Predictions of a model fitted to DFT for possibly hypothetical materials.

Crystal & Symmetry & Functional & Remark & Result \\
\hline
Fe$_3$Co$_3$Ge$_2$P$_2$W$_2$ & I-4 & ML-r2SCAN & - & predicted electronic band gap 0.00 eV \\
NiAl(110) coating on wurtzite-type ZnO(10−10) & - & ML-r2SCAN+rVV10 with HSE06 band edges & - & Schottky barrier Φ$_n$ -0.05 eV \\
Ni$_2$Ge(2-13) & P-1 & ML-r2SCAN & - & vacuum work function 4.87 eV \\
Y$_{12}$In$_3$CuRu$_5$ & Fm-3m & ML-r2SCAN & - & shear modulus G 29.8 GPa \\
Sc$_3$Rh$_7$P$_4$(20-1) & C2/m & ML-r2SCAN+rVV10 & - & E$_{surf}$ 2.04 J/m² \\
a-Co$_{64}$B$_{36}$ & - & ML-r2SCAN & a learned potential made the glass & ρ 7.89 g/cc \\
melt-quenched amorphous Si$_{0.54}$La$_{0.46}$O$_x$N$_y$ (N/(N+O) = 0.29) & - & an ML model of a learned potential & - & ρ 4.68 g/cc \\
CsSr3Pt2Se8S24 & Cmmm & ML-HSE06 & - & predicted electronic band gap 0.00 eV \\
Lu$_2$Os$_3$Al & P2$_1$ & ML-r2SCAN & - & unscreened plasma frequency 2.46 eV \\
Ca$_3$Pd/a-ZrO$_2$ interface & - & ML-r2SCAN & a learned potential made the glass; this method failed a lab check & effective metal work function 3.54 eV \\
HgFeNbO$_4$F$_2$ & P-1 & ML-r2SCAN+U & - & formation energy per atom -2.22 eV per atom \\
AgGe$_2$Si$_3$P$_2$ & P-1 & ML-r2SCAN & - & ε$_∞$ (r2SCAN) 14.4 \\
I-42d ZnSnP2(110) on P213 RuSi(110) & - & ML-r2SCAN+rVV10 with HSE06 band edges & - & valence band offset ΔE$_v$ (positive if lower in RuSi) -0.62 eV \\
two-layer Ti$_5$P$_2$S$_4$ slab & - & ML-r2SCAN+rVV10 & this method failed a lab check & separation energy per unit area 0.396 J/m² \\
melt-quenched amorphous Ge$_{0.74}$Sc$_{0.18}$Ti$_{0.08}$O$_x$N$_y$ (N/(N+O) = 0.06) & - & an ML model of a learned potential & - & ρ 3.62 g/cc \\
melt-quenched amorphous Si$_{0.38}$Sc$_{0.24}$Al$_{0.21}$Y$_{0.17}$O$_x$N$_y$ (N/(N+O) = 0.26) & - & ML-r2SCAN & a learned potential made the glass & per-atom formation energy -2.77 eV per atom \\